# Properties predicted by machine learning for materials that may not exist (not calculations)

compound, symmetry, case, functional, remark, result
IrP4, "P-43m, #215", -, ML-DFT (r2SCAN), -, shear modulus 91 GPa
NbN2F5, "Imm2, #44", -, ML-hybrid DFT (HSE06), -, estimated band gap 6.8 eV
Ba2ZnO3, "C2/c, #15", "interstitial H (H_{i}), at the chemical potential limit most favorable to the defect", ML-r2SCAN with HSE06 band edges, further charges may be stable, formation energy with Fermi level in mid gap 0.9 eV
CuZnCoF6, "C2/c, #15", -, ML-r2SCAN+U+rVV10, without LO-TO splitting, highest zone-center phonon frequency 508 cm-1
Au2SnMoS6, "Imm2, #44", -, ML-r2SCAN+rVV10, -, formation energy -0.3 eV/atom
Li3Sb, Fm-3m, "(311) surface, from the bulk band edges", ML-hybrid DFT (HSE06), -, ionization energy 3.4 eV
BiAlxSc1−xO3 (x = 0.5)–KTaxSb1−xO3 (x = 0.5) heterointerface on LaScO3(001), -, -, an ML model of a dielectric-dependent hybrid + spin-orbit coupling, this method failed a lab check, electron barrier from the first layer into the second 0.6 eV
ZnSnAsP, "P-3, #147", -, ML-evGW0, -, estimated band gap 0.9 eV
Zn2PbSe4, "I-4, #82", (1 0 0) facet, ML-DFT (r2SCAN), -, surface energy 0.4 J/m2
Ba2SiSe4, "P2_1/m, #11", Br-for-Se substitution (Br_{Se}), ML-r2SCAN+rVV10 with HSE06 band edges, further charges may be stable, transition level above valence band (0/-1) 2.1 eV
SrCu4Ag2Ge2O8, I222, -, ML-DFT (r2SCAN), -, static dielectric constant 11
Sr2PO3N, "Pnma, #62", "Rh-for-Sr substitution (Rh_{Sr}), at the chemical potential limit most favorable to the defect", ML-r2SCAN with HSE06 band edges, further charges may be stable, formation energy with Fermi level in mid gap 3.1 eV